ML estimates.

[ML-r2SCAN+rVV10] amorphous Ge0.38Sn0.34Al0.28O1.86 (remark: a learned potential made the glass): E-modulus = 108 GPa